Properties predicted by machine learning for known or invented materials (not simulated directly).

amorphous In62S38
functional: ML-r2SCAN+rVV10
remark: a learned potential made the glass
density: 5.47 g/cm3

a-Al2O3–HfO2–SiO2 (29 mol% Al2O3, 36.1 mol% HfO2, 34.8 mol% SiO2)
functional: ML-r2SCAN+rVV10
remark: a learned potential made the glass
density: 4.87 g/cm3